These calculated values have been blurred a little, so none is exact.

In the case of In substituting for Al or Ga at the AlN/GaN(0001) interface (2.85×10¹⁴ per cm²), the energy relative to the main interface site (in place of Ga, in the interior of GaN) from approximate hybrid DFT (HSE06) is about 0.2 eV.
We report the approximate DFT (r2SCAN) energy relative to the main interface site (as an interstitial, in the interior of GaAs) for interstitial Cl at the Al0.25Ga0.75As/GaAs(001) interface (1.56×10¹⁴ per cm²) as about 0.3 eV.
Q: What is the approximate DFT (r2SCAN) energy relative to the main interface site (in place of Ge, in the fourth atomic layer of Ge) for In_Ge at the GaAs/Ge(110) heterointerface (1.46×10¹⁴ per cm²)? A: about 0.13 eV.
The approximate DFT (r2SCAN) result for the energy relative to the main interface site (as an interstitial, in the interface) of Na as an interstitial at the interface of Si0.75Ge0.25 on Si(110) (1.19×10¹⁴ per cm²) (remark: the alloy is an ordered stand-in) is -0.02 eV.
Estimated energy relative to the main interface site (in place of Si, in the interior of Si) for Bi incorporated on Ge or Si sites at the boundary between the Si0.75Ge0.25 layer and the underlying Si(001) (1.69×10¹⁴ per cm²) (remark: the alloy is an ordered stand-in) (approximate DFT (r2SCAN)): 0.01 eV.
The approximate DFT (r2SCAN) number for the energy relative to the main interface site (in place of Ge, in the interior of Ge) of an interfacial Al_Ge or Al_Si defect in the Ge/Si(110) heterostructure (1.59×10¹⁴ per cm²) is -0.08 eV.
Using approximate DFT (r2SCAN), we find that the energy relative to the main interface site (in place of Si, in the sixth atomic layer of Si0.75Ge0.25) for In in place of Ge or Si at the interface of Si on Si0.75Ge0.25(001) (1.66×10¹⁴ per cm²) (remark: the alloy is an ordered stand-in) is about -0.1 eV.
Entry for N in place of Ge or Si at the interface of Ge on Si(001) (1.69×10¹⁴ per cm²) (remark: another sort of site lies lower): approximate hybrid DFT (HSE06) energy relative to the main interface site (in place of Si, in the second atomic layer of Si) = about -0.01 eV.
If you need the energy relative to the main interface site (in place of Ga, in the interior of In0.5Ga0.5As) for an interfacial Cd impurity occupying the Al, Ga or In site in the In0.5Al0.5As-on-In0.5Ga0.5As(001) heterostructure (1.44×10¹⁴ per cm²), approximate DFT (r2SCAN) gives about -0.03 eV.
Question: For interstitial oxygen at the interface of Si0.5Ge0.5 grown on (001)-oriented silicon (1.69×10¹⁴ per cm²) (remark: the alloy is an ordered stand-in), what is the energy relative to the main interface site (as an interstitial, in the interface) in approximate hybrid DFT (HSE06)? Answer: about 0.05 eV.
Approximate DFT (r2SCAN) | C substituting for As or P at the In0.5Ga0.5As/InP(001) interface (1.43×10¹⁴ per cm²) | energy relative to the main interface site (in place of P, in the second atomic layer of InP) | 0.1 eV
At the approximate DFT (r2SCAN) level, the energy relative to the main interface site (in place of Ga, in the interior of GaAs) for Ge substituting for Al or Ga at the Al0.5Ga0.5As/GaAs(001) interface (1.56×10¹⁴ per cm²) is about 0.0 eV.
The value we adopt for the approximate DFT (r2SCAN) energy relative to the main interface site (in place of Si, in the third atomic layer of Si) of S_Si at the GaP/Si(001) heterointerface (1.69×10¹⁴ per cm²) is about 0.44 eV.
For Br as an interstitial at the interface of Si on Si0.75Ge0.25(001) (1.66×10¹⁴ per cm²) (remark: the alloy is an ordered stand-in), the energy relative to the main interface site (as an interstitial, in the interface) expected from approximate hybrid DFT (HSE06) is about 0.0 eV.
